Estimates, from a fitted model

# ML-estimated thermal conductivity [W m⁻¹ K⁻¹]; ML-estimated modulus of rigidity [gigapascals]
NaCa3TaO6 2.03 62
CsSc2Ag3Te5 0.53 17
Ag5S7FeSbP 0.363 14
Ni0.75Ca0.25O 11.4 80
NaBiSeO 0.92 23
ZrMnO3 3.90 73
Lu2MnTe4 (Fd-3m) 1.69 18
SmYNb2Co10W5 9.2 78
Li5Eu3TiF18 2.23 31
Zn0.62Be0.38Se (F-43m) 6.4 36
NiSb3 21.3 40
LiY0.69Lu0.31F4 4.32 36
Zn2PtO3 6.4 51
TiAg2Te3 0.50 15
Li2Ta4O11 (R-3c) 3.65 69
RbLaSeO 2.05 24
SrFZnBiS3 0.82 27
InTe2 0.74 13
Zr3Mg4S10 1.94 32
KBrO2F2 0.84 9
SrHgP2O7 1.26 30
Sm2Eu5Sb6 1.57 27
Cs2Ga2Sm2O7 1.67 38
Ag9S5Tl 0.219 13
BiFPbSe3Sr 0.67 22
SrLa2O4 (Pnma) 1.91 49
SiSeO 5.0 15
potassium trithioantimonate(III) 1.06 9
Mg2Ge0.66Si0.34 3.86 47
CsAgTe 0.75 12
KPb2Br5 0.394 8
CeP4Si3 6.2 40